Estimates, from a fitted model

For each compound: ML-estimated compression modulus [GPa]; ML-estimated modulus of rigidity [GPa]; ML-estimated thermal conductivity [W/m·K]; ML-estimated atomic volume Ω [Å³ per atom]
TiAg₄Te₂O₈: 62, 23, 0.53, 14.4
HfP₅: 74, 49, 4.92, 18.2
ZrTiTlSi: 113, 61, 14.3, 18.7
Zn0.4Fe0.6O: 150, 53, 4.50, 10.6
Sr₂CoH₆: 48.2, 33, 3.14, 11.6
LaCr₄Al₆.₈In₁.₂: 99, 64, 3.87, 17.1
Ba₁₂Cu₁₇O₂₉: 86, 44, 3.25, 15.3
Cr6Ni3Hg2S14: 90, 35, 2.12, 17.4
AlFeNiCo: 176, 73, 66, 11.8
Nb₀.₆₈Mo₀.₃₂ (space group Im-3m, #229): 203, 58, 73, 17.1
Ga₁₂S: 59, 29, 22.2, 19.0
Hf₉Si₄B₂As₂₃: 106, 50, 4.32, 18.6
Cd₃Br₄S: 26.5, 11, 0.87, 28
ZrCu₂O₄: 146, 61, 3.79, 10.9
Cu₂.₉₇Zn₀.₀₃N₀.₉₈O₀.₀₅: 116, 41, 4.47, 13.7
SrCe₀.₈₈Y₀.₁₂O₂.₉₂₅: 112, 56, 2.98, 15.6
NdSi₁₂Ru₄: 171, 100, 6.3, 14.8
Li₂Sr₂B₁₂O₂₁ (space group C2/c, #15): 62, 38, 2.87, 10.2
BaTiSiO₅: 106, 60, 2.26, 13.2
V₇Al: 161, 59, 11.6, 14.0
Ge₀.₉Si₀.₁O₂ (space group P3₁21, #152): 47.5, 30, 6.3, 13.1
Li₂SbF₇: 33.8, 23, 2.46, 11.7
platinum hydride: 215, 51, 45.2, 8.8
Er12Fe2.3In2.7 (space group I4/mmm): 61, 32, 1.00, 26
LuNi: 92, 34, 36.0, 18.7
CaBiO2Br: 44.8, 22, 1.52, 20
YSmCo₂O₆ (space group Pnma, #62): 187, 90, 3.56, 10.5
Ta₂.₂₅In₀.₅₃₉Sb₀.₇₅Te₄: 60, 27, 1.16, 27
Si₀.₉Sn₀.₁S₂: 19.6, 12, 3.39, 24
LiBrO3 (space group R-3c): 31.1, 20, 1.54, 13.1
ScCrI₃Cl₃: 15.7, 10, 1.04, 31
Fe₃P₀.₈₇S₀.₁₃: 157, 65, 3.46, 11.6